Task: estimate the ML-r2SCAN+rVV10 with HSE06 band edges result for Zr2Se(100) (Pnnm) deposited on BaMg2P2(10-11) (P-3m1) (remark: this method failed a lab check).
Answer: n-type barrier height 0.22 eV

Q: What does ML-r2SCAN+rVV10 with HSE06 band edges give for P-6m2 WC(10-10) on P-3m1 Ho2O2Se(0001) (remark: this method failed a lab check; 4f levels left out)?
A: The n-type barrier height is 1.76 eV.

Task: estimate the ML-r2SCAN+rVV10 with HSE06 band edges result for P4/mmm FePt(001) on P42/mnm SnO2(100), fit 2 (remark: this method failed a lab check).
Answer: n-type barrier height -0.33 eV

Q: What does ML-r2SCAN+rVV10 with HSE06 band edges give for LaPd3(100) (Pm-3m) deposited on MgO2H2(0001) (P-3m1) (remark: this method failed a lab check)?
A: The n-type barrier height is 2.27 eV.